Estimated by a model fitted to DFT

* monoclinic HfO2, complex of a Li atom occupying a Hf lattice site and a Si atom occupying a Hf lattice site: ML-HSE06 (remark: shallow levels aren't counted) (+/0) defect level above the top of the valence band 0.75 eV